Formula	Space group	System	Method	Remark	Acceptor ionization energy (0/-) [eV]
BeZnSi2N4	I-4	cobalt substitutional on zinc	ML-HSE	further charges may be stable	4.00
BaSi(PO4)2	C2/m	Al on Si's site	ML-HSE	further charges may be stable	0.54